an ML model of the study of adsorption in HSE06 (starting from r2SCAN's structures) gives the (010) surface of Ag2MgSiO4 in Pc a HSE06 adsorption energy of H2O of -0.9 eV.

ML-r2SCAN on a learned potential's paths predicts that O migration by the vacancy mechanism in Sr6TbHf21ScO51 in R-3 (charge: -2, path: the easiest) has an E_mig of 0.9 eV.

an ML model of a dielectric-dependent hybrid + SOC gives the interface of KNb0.5Ta0.5O3 with K0.5Ag0.5Ta0.5Nb0.5O3 on NaNbO3(001) (remark: this method failed a lab check) a barrier height for electrons going from KTa0.5Nb0.5O3 to K0.5Ag0.5Ta0.5Nb0.5O3 of 0.1 eV.

ML-HSE06 on a learned potential's paths predicts that Bi vacancy (V_Bi) diffusion in orthorhombic Y2BiInS6 in Ibca, orthorhombic (ion charge: 1, path: the easiest) has an E_mig of 1.5 eV.